Estimated by a model fitted to DFT

crystal  space group  system  theory  remark  result
HfO2  Pca21  complex of an interstitial Mn atom and Te substituting for O  surrogate hybrid DFT (HSE06)  shallow levels aren't counted  transition level above valence band (-3/-4) 6.01 eV
4H-SiC  -  complex of an interstitial Mn atom and Ge substituting for Si  estimated hybrid DFT (HSE06)  -  binding energy (positive if they attract) (Fermi level at the conduction band's bottom) -0.02 eV
α-Al2O3  -  complex of Be substituting for Al and Be substituting for Al  ML-predicted hybrid DFT (HSE06)  -  binding energy (positive if they attract) (Fermi level at the valence band's top) -0.02 eV